Compound & Symmetry & System & Theory & Remark & Result \\
\hline
amorphous SiO2/HfO2 stack with an oxide layer whose cations are 75% phosphorus and 25% titanium & - & - & ML-DFT (r2SCAN) & a learned potential made the glass; this method failed a lab check; the HfO2 is largely crystalline & threshold shift -0.424 V \\
tetragonal Ni2Sb3Mo3N6 & #123 & - & ML-DFT (r2SCAN) & - & bulk modulus 133 GPa \\
monoclinic LaNbSe4 & #13 & - & ML-r²SCAN+rVV10 & - & estimated band gap 0.35 eV \\
monolayer MoSi2N4 on Nb2CS2 & - & - & ML-r²SCAN+rVV10 & - & unrelaxed work of separation 0.33 J/m² \\
GaSbO3 & C2/m & - & ML-DFT (r2SCAN) & without LO-TO splitting & highest zone-center phonon 764 cm⁻¹ \\
ZrIr2/4H-SiC(000-1) interface & - & - & ML-DFT (r2SCAN) & - & interface energy 1.20 J/m² \\
monolayer MoSe2 contacted by IrO2(110) & - & - & ML-r²SCAN+rVV10 & - & unrelaxed work of separation 0.51 J/m² \\
orthorhombic HfNiB4(010) surface & #55 & - & ML-DFT (r2SCAN) & - & work function 5.05 eV \\
orthorhombic CaGaAlSi(110) surface & #63 & - & ML-DFT (r2SCAN) & - & surface energy 0.78 J/m² \\
amorphous Zr0.7Si0.3O0.88N0.75 & - & - & ML-r²SCAN+rVV10 & a learned potential made the glass & formation energy -2.50 eV/atom \\
trigonal ScMgSbSe & #156 & - & ML-hybrid DFT (HSE06) & - & formation energy -1.16 eV per atom \\
monoclinic Sn2IrSi2 & #12 & neutral Sn vacancy defect (Vac_Sn), μ_Sn at the Sn-rich limit & ML-DFT (r2SCAN) & - & formation energy 1.05 eV \\
interface between Cu(111) and Sr-ended orthorhombic perovskite-structured SrZrO3(010) & - & - & ML-r²SCAN+rVV10 & this method failed a lab check & work of separation 0.93 J/m² \\
Ca2DyPaO6 & P-1 & - & ML-DFT (r2SCAN) & - & bulk modulus 135 GPa \\
monoclinic BaBS3 & #12 & neutral S vacancy defect (Vac_S), μ_S at the S-rich limit & ML-DFT (r2SCAN) & - & formation energy 0.56 eV \\
MoO2(100) (P21/c) on top of Cu2CdSiSe4(110) (Pmn21) & - & - & ML-r²SCAN+rVV10 with HSE06 band edges & this method failed a lab check & electron barrier 0.61 eV \\